Predictions of a model fitted to DFT for known or invented materials (not first-principles results).

an ML model of the study of adsorption in HSE06 (starting from r²SCAN's structures) predicts that the (021) VAl2 surface (Cmcm, no. 63) has an E_ads(F) from HSE06 of -1.46 eV.
ML-r²SCAN+rVV10 predicts that a NbAs(103)/ferroelectric orthorhombic ZrO2(100) stack (remark: this method failed a lab check) has a work of separation of 0.93 J/m2.
ML-r2SCAN gives Cs4K2Mg3H3F9 (P63, no. 173) an estimated bandgap energy of 5.23 eV.
ML-optB86b-vdW predicts that La5C2Cl9 (P-1, no. 2) has an estimated bandgap energy of 1.61 eV.
ML-r2SCAN gives Nb3Zn on amorphous HfO2 (remark: a learned potential made the glass) a W_sep (unrelaxed) of 2.21 J/m2.
ML-r²SCAN+rVV10 predicts that double-layer ThLaTe6 (remark: this method failed a lab check) has a work of separation of 0.364 J/m2.
ML-r2SCAN predicts that Sr2Zn3Ge4Pt (P4/mmm, no. 123) has a G of 32.0 GPa.
ML-r2SCAN gives La3Al3Bi4Sb2S18 (P63mc) a bulk modulus B of 39.3 GPa.
ML-r2SCAN gives LaMnGe2 (Ibam, no. 72) a plasma frequency ωp of 1.86 eV.
ML-r²SCAN+rVV10 with HSE06 band edges predicts that Pm-3m ScAl3(100) on P4/nmm CaHBr(001) (remark: this method failed a lab check) has a φBn of 0.94 eV.
ML-r2SCAN gives Hf2Fe4Si5 (Ibam, no. 72) a bulk modulus B of 169 GPa.
ML-r2SCAN gives the (210) Mg2C3 surface (Pnnm, no. 58) a surface energy σ of 0.85 J/m2.
ML-r2SCAN gives Ge2SiO6 (P21/c, no. 14) an electronic contribution to the dielectric constant of 2.79.
ML-r2SCAN predicts that the (211) surface of Sr2GaO4 (I4/mmm) has a surface energy σ of 0.82 J/m2.
ML-r²SCAN+rVV10 gives CsPrS2 (R-3m) (remark: without LO-TO splitting) a maximum zone-center phonon frequency (no LO-TO splitting) of 260 cm^-1.
ML-r²SCAN+rVV10 with HSE06 band edges gives Cu(001) on top of anatase-type TiO2(101) a φBn of 0.13 eV.